Values estimated by a neural network for possibly hypothetical materials

AlP₀.₂₅Sb₀.₇₅–Al₀.₆₈₇₅Ga₀.₃₁₂₅As₀.₁₂₅Sb₀.₈₇₅ heterointerface (substrate: GaAs(001)) by ML-HSE06 + spin-orbit coupling (remark: this method failed a lab check) -> valence band offset of AlP₀.₂₅Sb₀.₇₅ with respect to Al₀.₆₈₇₅Ga₀.₃₁₂₅As₀.₁₂₅Sb₀.₈₇₅ -0.32 eV
Si₀.₃₄₃₇₅Ge₀.₆₅₆₂₅–Zn₀.₈₁₂₅Cd₀.₁₂₅Mg₀.₀₆₂₅Se heterointerface (substrate: Si₀.₂₅Ge₀.₇₅(001)) by ML-HSE06 + spin-orbit coupling (remark: this method failed a lab check) -> valence band offset of Si₀.₃₄₃₇₅Ge₀.₆₅₆₂₅ with respect to Zn₀.₈₁₂₅Cd₀.₁₂₅Mg₀.₀₆₂₅Se 1.19 eV
In₀.₂₅Al₀.₁₈₇₅Ga₀.₅₆₂₅As–In₀.₅₆₂₅Al₀.₁₂₅Ga₀.₃₁₂₅As₀.₈₇₅Sb₀.₁₂₅ heterointerface (substrate: InP(110)) by ML-HSE06 + spin-orbit coupling (remark: this method failed a lab check) -> valence band offset of In₀.₂₅Al₀.₁₈₇₅Ga₀.₅₆₂₅As with respect to In₀.₅₆₂₅Al₀.₁₂₅Ga₀.₃₁₂₅As₀.₈₇₅Sb₀.₁₂₅ -0.18 eV
InAs–Hg₀.₃₇₅Mg₀.₆₂₅S heterointerface (substrate: GaAs(001)) by ML-HSE06 + spin-orbit coupling (remark: this method failed a lab check) -> valence band offset of InAs with respect to Hg₀.₃₇₅Mg₀.₆₂₅S 1.73 eV
Al₀.₀₆₂₅Ga₀.₉₃₇₅As₀.₅Sb₀.₅–Hg₀.₃₇₅Mg₀.₆₂₅S heterointerface (substrate: GaAs(001)) by ML-HSE06 + spin-orbit coupling (remark: this method failed a lab check) -> valence band offset of Al₀.₀₆₂₅Ga₀.₉₃₇₅As₀.₅Sb₀.₅ with respect to Hg₀.₃₇₅Mg₀.₆₂₅S 2.01 eV
GaAs₀.₅Sb₀.₅–In₀.₈₁₂₅Al₀.₁₈₇₅As heterointerface (substrate: MgS₀.₁₈₇₅Se₀.₈₁₂₅(110)) by ML-HSE06 + spin-orbit coupling (remark: this method failed a lab check) -> valence band offset of GaAs₀.₅Sb₀.₅ with respect to In₀.₈₁₂₅Al₀.₁₈₇₅As 0.40 eV
Zn₀.₁₈₇₅Cd₀.₅₆₂₅Mg₀.₂₅S₀.₉₃₇₅Te₀.₀₆₂₅–Zn₀.₅₆₂₅Cd₀.₃₁₂₅Mg₀.₁₂₅Se heterointerface (substrate: Zn₀.₆₂₅Cd₀.₃₇₅Se(001)) by ML-HSE06 + spin-orbit coupling (remark: this method failed a lab check) -> valence band offset of Zn₀.₁₈₇₅Cd₀.₅₆₂₅Mg₀.₂₅S₀.₉₃₇₅Te₀.₀₆₂₅ with respect to Zn₀.₅₆₂₅Cd₀.₃₁₂₅Mg₀.₁₂₅Se -0.32 eV
Al₀.₅₆₂₅Ga₀.₄₃₇₅P–In₀.₉₃₇₅Al₀.₀₆₂₅P heterointerface (substrate: InP(001)) by ML-HSE06 + spin-orbit coupling (remark: this method failed a lab check) -> valence band offset of Al₀.₅₆₂₅Ga₀.₄₃₇₅P with respect to In₀.₉₃₇₅Al₀.₀₆₂₅P 0.14 eV
AlAs0.75P0.25/Hg0.25Zn0.75S0.625Se0.375 on GaAs(001) by ML-HSE06 + spin-orbit coupling (remark: this method failed a lab check) -> valence band offset of AlAs₀.₇₅P₀.₂₅ with respect to Hg₀.₂₅Zn₀.₇₅S₀.₆₂₅Se₀.₃₇₅ 0.43 eV
GaAs₀.₃₇₅P₀.₆₂₅–AlP heterointerface (substrate: GaAs(001)) by ML-HSE06 + spin-orbit coupling (remark: this method failed a lab check) -> valence band offset of GaAs₀.₃₇₅P₀.₆₂₅ with respect to AlP 0.74 eV
In₀.₃₁₂₅Ga₀.₆₈₇₅As₀.₇₅Sb₀.₂₅–In₀.₅Al₀.₄₃₇₅Ga₀.₀₆₂₅As₀.₈₇₅Sb₀.₁₂₅ heterointerface (substrate: InP(001)) by ML-HSE06 + spin-orbit coupling (remark: this method failed a lab check) -> valence band offset of In₀.₃₁₂₅Ga₀.₆₈₇₅As₀.₇₅Sb₀.₂₅ with respect to In₀.₅Al₀.₄₃₇₅Ga₀.₀₆₂₅As₀.₈₇₅Sb₀.₁₂₅ 0.32 eV
Zn₀.₅₆₂₅Mg₀.₄₃₇₅Te–In₀.₅₆₂₅Al₀.₁₂₅Ga₀.₃₁₂₅As₀.₂₅Sb₀.₇₅ heterointerface (substrate: GaSb(001)) by ML-HSE06 + spin-orbit coupling (remark: this method failed a lab check) -> valence band offset of Zn₀.₅₆₂₅Mg₀.₄₃₇₅Te with respect to In₀.₅₆₂₅Al₀.₁₂₅Ga₀.₃₁₂₅As₀.₂₅Sb₀.₇₅ -0.93 eV
AlAs0.1875Sb0.8125/In0.0625Ga0.9375As on In0.75Al0.25As(001) by ML-HSE06 + spin-orbit coupling (remark: this method failed a lab check) -> valence band offset of AlAs₀.₁₈₇₅Sb₀.₈₁₂₅ with respect to In₀.₀₆₂₅Ga₀.₉₃₇₅As -0.05 eV
In₀.₂₅Ga₀.₇₅As₀.₃₁₂₅Sb₀.₆₈₇₅–In₀.₁₂₅Ga₀.₈₇₅As₀.₁₂₅Sb₀.₈₇₅ heterointerface (substrate: InP(110)) by ML-HSE06 + spin-orbit coupling (remark: this method failed a lab check) -> valence band offset of In₀.₂₅Ga₀.₇₅As₀.₃₁₂₅Sb₀.₆₈₇₅ with respect to In₀.₁₂₅Ga₀.₈₇₅As₀.₁₂₅Sb₀.₈₇₅ -0.13 eV
AlAs₀.₈₇₅P₀.₁₂₅–InAs₀.₈₁₂₅Sb₀.₁₈₇₅ heterointerface (substrate: In₀.₅Al₀.₅P(001)) by ML-HSE06 + spin-orbit coupling (remark: this method failed a lab check) -> valence band offset of AlAs₀.₈₇₅P₀.₁₂₅ with respect to InAs₀.₈₁₂₅Sb₀.₁₈₇₅ -1.20 eV
In₀.₃₁₂₅Al₀.₃₁₂₅Ga₀.₃₇₅As₀.₃₁₂₅P₀.₆₈₇₅–Al₀.₆₈₇₅Ga₀.₃₁₂₅As₀.₆₈₇₅P₀.₃₁₂₅ heterointerface (substrate: Si(110)) by ML-HSE06 + spin-orbit coupling (remark: this method failed a lab check) -> valence band offset of In₀.₃₁₂₅Al₀.₃₁₂₅Ga₀.₃₇₅As₀.₃₁₂₅P₀.₆₈₇₅ with respect to Al₀.₆₈₇₅Ga₀.₃₁₂₅As₀.₆₈₇₅P₀.₃₁₂₅ 0.12 eV